Neural-network predictions for real and hypothetical materials (not calculations)

Sb(0001) on LaScO3(010) (orthorhombic perovskite structure) / ML-r²SCAN+rVV10 (remark: this method failed a lab check) / interface separation energy 0.79 J m⁻²
Y0.5Bi0.5ScO3/potassium tantalate, coherently strained to (001)-oriented KTaO3 / an ML model of a dielectric-dependent hybrid + spin-orbit coupling (remark: this method failed a lab check) / valence band offset Ev(Y0.5Bi0.5ScO3) − Ev(KTaO3) 0.94 eV
LaPd5Sb(0001) surface (No. 148) / ML-DFT-r2SCAN / workfunction 4.12 eV
In0.5Al0.5Sb/In0.25Al0.75Sb on InAs0.5625P0.4375(001) / ML-HSE06 + spin-orbit coupling (remark: this method failed a lab check) / valence band offset Ev(In0.5Al0.5Sb) − Ev(In0.25Al0.75Sb) 0.17 eV
Gd2HgGeIrPt2 (No. 187) / ML-r²SCAN+rVV10 / estimated band gap 0.00 eV
crystalline TlAl on amorphous Al2O3 / ML-DFT-r2SCAN (remark: a learned potential made the glass) / unrelaxed Wad 1.04 J m⁻²
Al3Ca electrode on a-SiO2 / ML-DFT-r2SCAN (remark: a learned potential made the glass) / unrelaxed Wad 1.60 J m⁻²
Ru(0001) on TaSi2(10−11) (C40 structure) / ML-r²SCAN+rVV10 (remark: this method failed a lab check) / interface separation energy 4.55 J m⁻²
dimolybdenum boride/AlGaN2(000-1) metal-semiconductor junction / ML-DFT-r2SCAN / interfacial energy γ 2.11 J m⁻²
strontium fluoride (110)–silver(111) interface / ML-r²SCAN+rVV10 with HSE06 band edges / Schottky barrier Φn 4.34 eV
vanadium (No. 223), Te as a dilute alloying solute / ML-DFT-r2SCAN / solution energy relative to the elemental solute -0.58 eV
CuGa2AsSe2 (I-4m2), C on As's site / ML-DFT-HSE06 (remark: further charges may be stable) / charge-state transition level (0/-1) referenced to the VBM 0.04 eV